| Formula | Symmetry | Method | Remark | Result |
|---|---|---|---|---|
| lanthanum scandium magnesium carbide LaSc2MgC | P4/mmm | ML-r²SCAN | - | unscreened Drude plasma frequency ħω_p 2.40 eV |
| BaNi3GePd(10-10) slab | P63/mmc | ML-r²SCAN | - | scalar surface stress ½ Tr f (positive if tensile) 1.42 N/m |
| lithium scandium titanium sulfide Li2ScTiS4 | P2/m | ML-r²SCAN | - | lightness (L*) 55.1 |
| Al14Ge3Mo2Au3 | I41/amd | ML-r²SCAN | probably metallic, and in good metals electrons carry most of the heat | minimum phonon thermal conductivity 0.97 W/(m K) |